Estimates from a network trained on simulations (not simulated directly).

ML-r2SCAN+rVV10 with HSE06 band edges predicts that a GaSb (110)/ZnAs (010) stack has an Ev(film) - Ev(substrate) of 0.31 eV.

ML-r2SCAN+rVV10 with HSE06 band edges gives a NaInSe2 (10-14)/MgGeP2 (001) stack an Ev(film) - Ev(substrate) of -0.90 eV.